formula & functional & remark & Young's modulus [GPa] \\
\hline
amorphous Hf₀.₈₃B₀.₁₇O₁.₉₁₅ & ML-r2SCAN+rVV10 & a learned potential made the glass & 139 \\
amorphous Sn64Ba31Cu5 oxide & ML-r2SCAN+rVV10 & a learned potential made the glass & 76 \\
amorphous C50Si50 at 2.560 g/cm³ & ML-r2SCAN+rVV10 & a learned potential made the glass & 240 \\
amorphous Li₀.₆₈Si₀.₃₂O₀.₉₈ & ML-r2SCAN+rVV10 & a learned potential made the glass & 75 \\
amorphous Al₀.₆Lu₀.₂₃Si₀.₁₇OxNy (N/(N+O) = 0.32) & ML-r2SCAN+rVV10 & a learned potential made the glass & 151 \\
B₂₄Co₅₈Mo₁₂Ta₆ glass & ML-r2SCAN meta-GGA & a learned potential made the glass; the modulus is about 15% above a fully relaxed glass's & 203 \\
Al₂₄B₁₀Ni₅₃Si₁₃ glass & ML-r2SCAN meta-GGA & a learned potential made the glass; the modulus is about 15% above a fully relaxed glass's & 147 \\
amorphous Si₀.₅₁B₀.₃₃Ti₀.₁Sr₀.₀₆O₁.₇₇₅ & ML-r2SCAN+rVV10 & a learned potential made the glass & 49.1 \\
amorphous Ti₀.₈₃La₀.₁₇O₁.₉₁₅ & ML-r2SCAN+rVV10 & a learned potential made the glass & 114 \\
amorphous H₇₂W₂₈ (mass density 1.820 g cm⁻³) & ML-r2SCAN+rVV10 & a learned potential made the glass & 106 \\
amorphous Si40Ge20Te40 & ML-r2SCAN+rVV10 & a learned potential made the glass & 39.2 \\
amorphous Ge₂₆Sb₅₉Ta₁₅ & ML-r2SCAN+rVV10 & a learned potential made the glass & 49.6 \\